Estimates from a network trained on simulations for materials that may not exist (not first-principles results)

formula; theory; remark; static dielectric constant
BaO-Ta2O5 glass (molar ratio 80.2:19.8); ML-DFT-r2SCAN; a learned potential made the glass; 14.7
ZnO-In2O3-GeO2 glass (molar ratio 74.9:17:8.2); ML-DFT-r2SCAN; a learned potential made the glass; 13.5